Surrogate-model predictions

1. CdTe (F-43m), +1 state of Co atom at an interstitial site, zinc-blende: estimated r2SCAN diffusion barrier 0.44 eV
2. c-BN, B on the N site paired with Sn on the B site: ML-estimated HSE06 (remark: shallow levels aren't counted) 0/-1 level relative to the VBM 3.22 eV
3. zinc-blende SiGe (F-43m), B on Si's site next to Bi on Si's site, an ordered alloy: ML-estimated HSE06 binding energy, neutral complex from neutral partners 1.51 eV
4. m-HfO2, substitutional K on the Hf site directly beside O at an interstitial site: ML-estimated HSE06 (remark: shallow levels aren't counted) +1/0 thermodynamic level (from VBM) 1.09 eV
5. zinc-blende InP, C_i defect adjacent to the Cu interstitial: estimated HSE06 (remark: shallow levels aren't counted) transition level above valence band (+1/0) 0.86 eV
6. diamond (C), nearest-neighbour configuration of one Cl atom in an interstitial position and substitutional O on the C site: ML-HSE06 neutral binding energy 4.46 eV
7. 2H-WSe2, scandium in place of one tungsten atom beside substitutional nitrogen on the selenium sublattice: surrogate HSE06 binding energy for E_F pinned at the conduction band's bottom -0.61 eV
8. 2H-MoS2 (P63/mmc), complex of a single La atom replacing Mo and N on the S sublattice at nearest-neighbour separation: ML-estimated HSE06 Fermi-level-dependent binding energy at the valence band's top 1 eV
9. litharge-type SnO, Na_Sn-Co_i complex: surrogate HSE06 equilibrium binding energy at the conduction band's bottom 0.59 eV
10. La2O3 (P-3m1), interstitial Re diffusion, hexagonal, charge -1: surrogate r2SCAN migration barrier 1.32 eV
11. zinc-blende ZnS (F-43m), Ca_Zn-V_S complex: surrogate HSE06 fixed-charge binding energy for Ca_Zn(0) + v_S(-1) → Ca_Zn–v_S(-1) 0.77 eV
12. In0.5Ga0.5As, with In and Ga in alternate (001) planes (the real alloy is mostly random), F(As) diffusing via V(As) with charge +3: surrogate r2SCAN migration barrier 2.25 eV
13. zinc-blende GaAs (F-43m), substitutional Ge on the Ga site in the first coordination shell of a single Y atom replacing Ga: ML-HSE06 binding energy for all-neutral constituents 0.03 eV
14. rock-salt MgO, N_O substitutional defect and Se at a site normally held by O side by side: ML-predicted HSE06 stabilization energy of the pair in N_O(+1) + Se_O(+1) → N_O–Se_O(+2) 1.35 eV
15. Y2O3 (Ia-3), As in interstitial configuration [+5], bixbyite: estimated r2SCAN migration enthalpy 2.15 eV
16. c-In2O3, Nb replacing an In atom next to a Zn_In substitution: ML-predicted HSE06 pair binding energy for a Fermi level at mid-gap 1 eV
17. hexagonal GaN, Zr-on-Ga substitution and substitutional La on the Ga site side by side: ML-estimated HSE06 neutral binding energy 0.11 eV
18. wurtzite ZnO (P63mc), N at a site normally held by O in the first coordination shell of the Lu_Zn substitutional defect: ML-predicted HSE06 association energy for Lu_Zn(+1) + N_O(-1) → Lu_Zn–N_O(0) 0.67 eV
19. zinc-blende ZnTe, Al_int in the +3 charge state: surrogate r2SCAN migration barrier 1.19 eV
20. α-Al2O3 (R-3c), interstitial nickel paired with an O_i interstitial: ML-predicted HSE06 binding energy (attraction positive) for Ni_i(+2) + O_i(0) → Ni_i–O_i(+2) 0.53 eV
21. 4H-SiC, In on C's site next to Si on C's site: ML-predicted HSE06 stabilization energy of the pair in In_C(0) + Si_C(0) → In_C–Si_C(0) 0.31 eV
22. wurtzite AlN, arsenic atom occupying a nitrogen site paired with a scandium atom occupying an aluminum site: ML-estimated HSE06 (remark: shallow levels aren't counted) (+2/+1) level measured from the valence band maximum 0.85 eV
23. beta-Si3N4, complex of a P atom occupying a N site and substitutional P on the Si sublattice: ML-estimated HSE06 (remark: shallow levels aren't counted) location of ε(+1/-1) above the valence band edge 3.55 eV
24. β-Ga2O3 (C2/m), Cd on Ga's site next to Zn on Ga's site: ML-HSE06 (remark: shallow levels aren't counted) 0/-1 ionization level above the VBM 1.16 eV